MgLaBi in #139; ML-r²SCAN+rVV10; lowest plasmon excitation energy: 12.2 eV